Estimated by a model fitted to DFT

Ti8C5(0001) on a ScVO4(100) substrate; ML-estimated r2SCAN+rVV10 (remark: this method failed a lab check: work of separation); work of separation 3.46 J/m²
Fm-3m HfB12(111) on P63/mmc Mg(10-10); ML-estimated r2SCAN+rVV10; work of separation 3.9 J/m²
LaMg3(100) on a ZnGa2Se4(100) substrate; ML-estimated r2SCAN+rVV10 (remark: this method failed a lab check: work of separation); work of separation 1.7 J/m²
SiO2(101) [P4_12_12] on a SrMg2Sb2(10-11) substrate; ML-estimated r2SCAN+rVV10; work of separation 1.75 J/m²
Ta5B6(111) on a Re(10-10) substrate; ML-estimated r2SCAN+rVV10; work of separation 5.02 J/m²
Mo(110) on an YNiBi(110) substrate; ML-estimated r2SCAN+rVV10 (remark: this method failed a lab check: work of separation); work of separation 3.19 J/m²
Hf3AlN(001) on a rhombohedral CuAlO2(11-20) substrate; ML-estimated r2SCAN+rVV10 (remark: this method failed a lab check: work of separation); work of separation 2.03 J/m²
Nb3S4(10-10) on a NiTiO3(10-11) substrate; ML-estimated r2SCAN+rVV10 (remark: this method failed a lab check: work of separation); work of separation 1.35 J/m²
RbNdS2(10-14) on a NaCl(100) substrate; ML-estimated r2SCAN+rVV10; work of separation 0.38 J/m²
PtSn2(110) on a BeSe(110) substrate; ML-estimated r2SCAN+rVV10 (remark: this method failed a lab check: work of separation); work of separation 0.32 J/m²
NiGe(111) covered by W(110); ML-estimated r2SCAN+rVV10 (remark: this method has passed no lab check, and failed one on pairs that react); work of separation 4.18 J/m²
Im-3m Cs(110) on P4/mbm Mo3B2(110); ML-estimated r2SCAN+rVV10; work of separation 1.19 J/m²
Tm(0001) on a FePt(100) substrate; ML-estimated r2SCAN+rVV10; work of separation 4.42 J/m²
PtGe(101) on a Ni(100) substrate; ML-estimated r2SCAN+rVV10; work of separation 3.51 J/m²
Pm-3m TiIr3(110) on Pm-3m NiAl(110); ML-estimated r2SCAN+rVV10; work of separation 4.22 J/m²
Fm-3m Pt(111) on C2221 Y3TaO7(110); ML-estimated r2SCAN+rVV10 (remark: this method failed a lab check: work of separation); work of separation 1.65 J/m²
P6/mmm LaGa2(10-11) on Im-3m Mo(110); ML-estimated r2SCAN+rVV10; work of separation 3.12 J/m²
R-3c Ni3C(01-12) on P63/mmc Ti(0001); ML-estimated r2SCAN+rVV10; work of separation 5.25 J/m²
VN(110) covered by Cu3Au(111); ML-estimated r2SCAN+rVV10 (remark: this method has passed no lab check, and failed one on pairs that react); work of separation 2.7 J/m²
Na(110) on a CaMg2Bi2(10-11) substrate; ML-estimated r2SCAN+rVV10 (remark: this method failed a lab check: work of separation); work of separation 0.42 J/m²
Sm2O2S(0001) on a SbI3(0001) substrate; ML-estimated r2SCAN+rVV10; work of separation 0.34 J/m²
Ti(0001) on a hexagonal Co(0001) substrate; ML-estimated r2SCAN+rVV10; work of separation 5.22 J/m²
CoSi(100) on a LiPd(10-10) substrate; ML-estimated r2SCAN+rVV10; work of separation 3.09 J/m²
Ta(110) on a LaInO3(001) substrate; ML-estimated r2SCAN+rVV10 (remark: this method failed a lab check: work of separation); work of separation 3.72 J/m²
Bi2O3(−101) covered by In(101); ML-estimated r2SCAN+rVV10 (remark: this method failed a lab check: a work of adhesion's change between two substrates); work of separation 0.63 J/m²
Pnnm Zr2Se(010) on P4/mmm MnPd(110); ML-estimated r2SCAN+rVV10; work of separation 2.99 J/m²
P6/mmm VB2(10-11) on P63mc PbI2(0001) [4H polytype]; ML-estimated r2SCAN+rVV10 (remark: this method failed a lab check: work of separation); work of separation 0.35 J/m²
Bi4Te3(10-14) on an AlSb(111)A substrate; ML-estimated r2SCAN+rVV10; work of separation 1.05 J/m²
Nb5N6(10-10) on an YAg(110) substrate; ML-estimated r2SCAN+rVV10; work of separation 3.23 J/m²
TiC(100) on an IrAs3(100) substrate; ML-estimated r2SCAN+rVV10 (remark: this method failed a lab check: work of separation); work of separation 1.53 J/m²
Pm-3m TbZn(100) on P63/mmc Ti3Al(10-10); ML-estimated r2SCAN+rVV10; work of separation 3.17 J/m²
AlB2-type YSi2(11-20) on a Co2FeAl(111) substrate; ML-estimated r2SCAN+rVV10; work of separation 4.25 J/m²